Cu3Cr4(PO4)6 [P-1] (at 300 K) was studied in ML-r²SCAN+U, where its κ$_{L}$ (isotopically pure) equals 4.7 W/mK. Zr$_{2}$Ag$_{2}$Ca$_{3}$ [Cmmm, No. 65] was studied in ML-DFT-r2SCAN, where its intraband plasma frequency equals 2.97 eV. Sn5Sb6Te4S12 [R3m] was studied in ML-DFT-HSE06, where its estimated band-gap energy equals 0.34 eV. Within ML-DFT-r2SCAN, Dy4Al6O15 [Ima2] (at 300 K) is found to have a κ$_{L}$ (isotopically pure) of 2.59 W/mK. Within ML-r²SCAN+rVV10, SrY$_{5}$Bi$_{6}$ [C2/m, No. 12] is found to have a bulk modulus B of 54 GPa. Ba$_{2}$CaMo$_{2}$O$_{8}$ [R-3m, No. 166] was studied in ML-DFT-r2SCAN, where its hole effective mass equals 4.6 m_0. Within ML-HSE06 with spin–orbit coupling, the Al$_{0.375}$Ga$_{0.625}$As$_{0.6875}$P$_{0.3125}$/In$_{0.5}$Al$_{0.5}$P interface, pseudomorphic on InP(001) (remark: this method failed a lab check) is found to have a valence band offset of Al$_{0.375}$Ga$_{0.625}$As$_{0.6875}$P$_{0.3125}$ with respect to In$_{0.5}$Al$_{0.5}$P of 0.47 eV. P-3m1 Ta$_{2}$C (0001) deposited on P4$_{2}$/mnm RuO$_{2}$ (100), coincidence cell 2 was studied in ML-r²SCAN+rVV10 (remark: this method failed a lab check), where its work of separation W$_{sep}$ equals 5.75 J/m^2. Within ML-DFT-r2SCAN, the Se impurity in Al at T = 500 K is found to have a grain-boundary segregation free energy ΔG$_{seg}$ of -0.92 eV. Within ML-r²SCAN with hybrid band edges, the interface between a-Sc$_{0.8}$Dy$_{0.2}$O$_{1.09}$N$_{0.27}$ and WSe$_{2}$ monolayer (remark: a learned potential made the glass; this method failed a lab check; 4f levels left out) is found to have a conduction band offset (CBO, Sc$_{0.8}$Dy$_{0.2}$O$_{1.09}$N$_{0.27}$ relative to WSe$_{2}$) of 2.18 eV. Within ML-r²SCAN with hybrid band edges, amorphous Tl0.9Al0.1O1.5 on GaN (remark: a learned potential made the glass; this method failed a lab check) is found to have a conduction band offset (CBO, Tl$_{0.9}$Al$_{0.1}$O$_{1.5}$ relative to GaN) of -0.16 eV. Within ML-HSE06 with spin–orbit coupling, the Zn$_{0.0625}$Mg$_{0.9375}$Te/Zn$_{0.3125}$Mg$_{0.6875}$Te interface, pseudomorphic on InAs(110) (remark: this method failed a lab check) is found to have a valence band offset of Zn$_{0.0625}$Mg$_{0.9375}$Te with respect to Zn$_{0.3125}$Mg$_{0.6875}$Te of -0.17 eV.